Machine-learning estimates, not calculations

copper tantalum selenide (100)/silver bromide (100) interface
functional: ML-r²SCAN+rVV10
work of separation per unit area: 0.7 J m-2

P4/nmm BaZrN2(001) on P63/mmc YCuO2(11-20)
functional: ML-r²SCAN+rVV10
work of separation per unit area: 1.4 J m-2

InGaO3(0001)/cubic carbon(111) interface
functional: ML-r²SCAN+rVV10
work of separation per unit area: 2.9 J m-2

titanium trialuminide (001)/sodium antimonide (0001) interface
functional: ML-r²SCAN+rVV10
remark: this method failed a lab check: work of separation
work of separation per unit area: 0.7 J m-2

palladium monosilicide (011)/hexagonal boron nitride (0001) interface
functional: ML-r²SCAN+rVV10
remark: this method failed a lab check: work of separation
work of separation per unit area: 0.3 J m-2

Zr3Ge(100)/rhodium(110) interface
functional: ML-r²SCAN+rVV10
work of separation per unit area: 5.4 J m-2

indium monotelluride (110)/YGe3(010) interface
functional: ML-r²SCAN+rVV10
work of separation per unit area: 1.6 J m-2

C49-type hafnium disilicide (101)–palladium(111) interface
functional: ML-r²SCAN+rVV10
remark: this method has passed no lab check, and failed one on pairs that react
interface separation energy: 4.2 J m-2

platinum(100)/CaGa2As2(11-20) interface
functional: ML-r²SCAN+rVV10
remark: this method failed a lab check: work of separation
work of separation per unit area: 3.4 J m-2

Fm-3m CdO(100) on Pnna BiNbO4(110)
functional: ML-r²SCAN+rVV10
work of separation per unit area: 1 J m-2

Co2MnSi(211)/SrPd2(100) interface
functional: ML-r²SCAN+rVV10
work of separation per unit area: 2.8 J m-2

barium iodide (001)/trigonal lanthanum oxide (0001) interface
functional: ML-r²SCAN+rVV10
work of separation per unit area: 0.5 J m-2

gold(100)/PtSn2(110) interface
functional: ML-r²SCAN+rVV10
work of separation per unit area: 1.9 J m-2

diyttrium carbide (0001)/gallium fluoride (11-20) interface
functional: ML-r²SCAN+rVV10
remark: this method failed a lab check: work of separation
work of separation per unit area: 3.7 J m-2

monoclinic molybdenum dioxide (100)/PrPt2(111) interface
functional: ML-r²SCAN+rVV10
work of separation per unit area: 2.7 J m-2

hexagonal cadmium selenide (0001)A/Al5C3N(0001) interface
functional: ML-r²SCAN+rVV10
work of separation per unit area: 0.4 J m-2

tantalum carbide (100)/indium monotelluride (100) interface
functional: ML-r²SCAN+rVV10
work of separation per unit area: 1.3 J m-2

hexagonal cadmium selenide (0001)B/Mg4Ta2O9(0001) interface
functional: ML-r²SCAN+rVV10
work of separation per unit area: 0.7 J m-2

TaMoN(001)/bismuth oxytelluride (101) interface
functional: ML-r²SCAN+rVV10
remark: this method failed a lab check: work of separation
work of separation per unit area: 0.9 J m-2

magnesium(0001)/Ta4N5(100) interface
functional: ML-r²SCAN+rVV10
work of separation per unit area: 2 J m-2

Fd-3m ZnRh2O4(100) on P-4m2 InGaSb2(100) [zincblende (110)]
functional: ML-r²SCAN+rVV10
work of separation per unit area: 1.7 J m-2

diiridium phosphide (100)/YCo5(10-10) interface
functional: ML-r²SCAN+rVV10
work of separation per unit area: 4.9 J m-2

terbium monotelluride (100)/yttrium dihydride (111) interface
functional: ML-r²SCAN+rVV10
work of separation per unit area: 1 J m-2

MgCu2(100)/lithium bromide (100) interface
functional: ML-r²SCAN+rVV10
remark: this method failed a lab check: work of separation
work of separation per unit area: 0.4 J m-2

body-centered cubic tungsten(110)/Co2MnGe(111) interface
functional: ML-r²SCAN+rVV10
work of separation per unit area: 5.2 J m-2

copper(111)/silicon disulfide (100) interface
functional: ML-r²SCAN+rVV10
remark: this method failed a lab check: work of separation
work of separation per unit area: 0.4 J m-2

hexagonal lanthanum(0001)/indium fluoride (0001) interface
functional: ML-r²SCAN+rVV10
remark: this method failed a lab check: work of separation
work of separation per unit area: 4.1 J m-2

ruthenium aluminide (110)/lanthanum oxytelluride (103) interface
functional: ML-r²SCAN+rVV10
remark: this method failed a lab check: work of separation
work of separation per unit area: 1.5 J m-2

LaCu2(0001)/Ta2GaC(0001) interface
functional: ML-r²SCAN+rVV10
work of separation per unit area: 3.9 J m-2

mercuric iodide (001)/barium fluoride (110) interface
functional: ML-r²SCAN+rVV10
work of separation per unit area: 0.2 J m-2

Fm-3m ScAs(100) on Fm-3m ScSb(100)
functional: ML-r²SCAN+rVV10
work of separation per unit area: 0.6 J m-2

BaPd(010)/gold(110) interface
functional: ML-r²SCAN+rVV10
work of separation per unit area: 1.9 J m-2